Estimates, from a fitted model

Columns: ML-estimated band gap [electron volts]; ML-estimated bulk modulus [GPa]; ML-estimated thermal conductivity [W m⁻¹ K⁻¹]; ML-estimated average atomic volume [Å³ per atom]
Ba₄Ti₀.₂Zr₂.₈O₁₀ | 4.2 129 2.0 15.66
Hf₀.₉₄Zr₀.₀₆Se₂ | 1.2 35.9 4.6 24.9
CsInO₂ | 3.5 64 3.0 19.82
Al₃AgSb₂Se₂ | 1.5 56 2.2 26.3
Zn₅B₃O₉F | 3.7 109 3.4 11.16
La₂Mn₀.₉₈Co₀.₀₂Se₂O₂ | 1.6 76 2.3 20.3
Cs₀.₁Rb₀.₉PrS₂ | 3.6 41.0 2.0 29.8
SrNa₄(BO₃)₂ | 5.1 59 1.7 12.40
Sr₁.₂Pb₀.₈MnGe₂S₆O | 2.5 44.3 0.75 22.8
KBa0.1Sr0.9CO3F | 6.3 49.0 1.5 16.12
TlCr₅Se₇.₅₂O₀.₄₈ | 0.71 58 1.4 20.3
GaSb₀.₅₂P₀.₄₈ | 1.4 73 10 24.1
Hg₃AsS₄F | 2.4 36.5 0.45 22.1
Er₂MgO₄ (space group #122) | 5.8 144 3.9 13.14
Na₂MgSiS₄ | 4.2 35.9 1.5 20.8
Sr3Sn3Hg3CO14 | 3.2 107 1.5 14.12